1. B2Cu3HfP2 in P63/mmc: ML-r2SCAN E_f -0.33 eV atom⁻¹
2. B2NO5SiY in Cmce: ML-HSE06 estimated electronic band gap 6.05 eV
3. amorphous (HfO2)0.584(SiO2)0.281(Al2O3)0.081(BaO)0.054: ML-r2SCAN with HSE06's shift (remark: a learned potential made the glass; this method failed a lab check) estimated E_Tauc 5.82 eV
4. 1L-MoSi2N4 in contact with TaC(100): ML-r2SCAN+rVV10 with HSE06 band edges (remark: this method failed a lab check) barrier height ΦBn 0.01 eV